# Output of a DFT surrogate for possibly hypothetical materials (not simulated directly)

[ML-r²SCAN] Sr2Ca3Pd4 [P2_1/c]: volume-normalised absorption cross-section of a small spherical particle in water over 700–1350 nm = 6.93 μm²/μm³
[ML-r²SCAN+rVV10] In2PdGa [R3m]: volume-normalised absorption cross-section of a small spherical particle in water over 700–1350 nm = 2.92 μm²/μm³
[ML-r²SCAN+rVV10] InMgTe4 [P2/m]: volume-normalised absorption cross-section of a small spherical particle in water over 700–1350 nm = 7.40 μm²/μm³
[ML-r²SCAN] K4La2NiPd [P2/c]: volume-normalised absorption cross-section of a small spherical particle in water over 700–1350 nm = 10.2 μm²/μm³
[ML-r²SCAN] YCo2Pt4 [C2/m]: volume-normalised absorption cross-section of a small spherical particle in water over 700–1350 nm = 3.93 μm²/μm³
[ML-r²SCAN] Ca6Zr4Mn3GaBi18 [I4/mmm]: volume-normalised absorption cross-section of a small spherical particle in water over 700–1350 nm = 4.65 μm²/μm³
[ML-r²SCAN] SnNi2Ge2 [I4/mmm]: volume-normalised absorption cross-section of a small spherical particle in water over 700–1350 nm = 4.89 μm²/μm³
[ML-r²SCAN] PtAlSb [Pnma]: volume-normalised absorption cross-section of a small spherical particle in water over 700–1350 nm = 5.28 μm²/μm³